ML estimates (not calculations):

KF(100)/HfN(100) interface / ML-r²SCAN+rVV10 (remark: this method failed a lab check) / separation work 0.78 J/m2